Machine-learning estimates

Task: estimate the ML-r2SCAN shifted to the HSE06 gap result for LiTl2GaF6 in Fm-3m.
Answer: Abbe no. 34.1

Q: What does ML-r2SCAN shifted to the HSE06 gap give for CsBF4 in C2/c?
A: The Abbe no. is 121.

Q: What does ML-r2SCAN+rVV10 shifted to the HSE06 gap give for C20H20Cl2MnNi4O2 in P-1?
A: The Abbe no. is 17.9.

Task: estimate the ML-r2SCAN shifted to the HSE06 gap result for Sr6Y2Al4O15 in C2.
Answer: Abbe no. 49.3

Q: What does ML-r2SCAN+rVV10 shifted to the HSE06 gap give for N2H20B12 in Fm-3, no. 202?
A: The Abbe no. is 48.2.

Task: estimate the ML-r2SCAN+rVV10 shifted to the HSE06 gap result for C11H11ClFe2O3 in P-1, no. 2.
Answer: Abbe no. 25.4

Q: What does ML-r2SCAN shifted to the HSE06 gap give for AgYSe2O8 in P2/c, no. 13?
A: The Abbe no. is 41.8.

Task: estimate the ML-r2SCAN+rVV10 shifted to the HSE06 gap result for C12H12NaO12Tb in C222_1, no. 20.
Answer: Abbe no. 25.5

Q: What does ML-r2SCAN+rVV10 shifted to the HSE06 gap give for C30H18N10PtS6 in P-1, no. 2?
A: The Abbe no. is 7.9.

Task: estimate the ML-r2SCAN shifted to the HSE06 gap result for Pd3ZrO8 in P-43m.
Answer: Abbe no. 7.5

Task: estimate the ML-r2SCAN shifted to the HSE06 gap result for YAg5F8 in I-4m2.
Answer: Abbe no. 25.9

Task: estimate the ML-r2SCAN shifted to the HSE06 gap result for ZrSrSi2O7 in C2, no. 5.
Answer: Abbe no. 54.2

Q: What does ML-r2SCAN+U shifted to the HSE06 gap give for FeVTiPO7 in P2_1, no. 4?
A: The Abbe no. is 9.2.

Task: estimate the ML-r2SCAN shifted to the HSE06 gap result for SrMo2TeO9 in P21.
Answer: Abbe no. 22.3

Task: estimate the ML-r2SCAN+rVV10 shifted to the HSE06 gap result for BiH34C30N6O9 in P-1, no. 2.
Answer: Abbe no. 21.5

Task: estimate the ML-r2SCAN+rVV10 shifted to the HSE06 gap result for Bi4Co2I5Br5 in C2/m, no. 12.
Answer: Abbe no. 7.4

Task: estimate the ML-r2SCAN shifted to the HSE06 gap result for Ag2Te4O9 in P1, no. 1.
Answer: Abbe no. 19.3

Q: What does ML-r2SCAN shifted to the HSE06 gap+SOC give for IrKRb2F6 in Fm-3m, no. 225?
A: The Abbe no. is 79.

Q: What does ML-r2SCAN shifted to the HSE06 gap give for LiH2F3 in Pnma, no. 62?
A: The Abbe no. is 127.

Q: What does ML-r2SCAN shifted to the HSE06 gap+SOC give for K2FrIF2 in P2_1/m, no. 11?
A: The Abbe no. is 34.2.

Q: What does ML-r2SCAN shifted to the HSE06 gap give for SrYb2O4 in Pnma?
A: The Abbe no. is 56.0.

Task: estimate the ML-r2SCAN+U shifted to the HSE06 gap result for CeTlBr4 in C2/c, no. 15.
Answer: Abbe no. 38.4

Q: What does ML-r2SCAN+U shifted to the HSE06 gap give for CsBaSrHf2CoO7 in P3m1?
A: The Abbe no. is 15.4.

Task: estimate the ML-r2SCAN+rVV10 shifted to the HSE06 gap result for Si4H2Cl2Br2 in P2_1/c, no. 14.
Answer: Abbe no. 14.8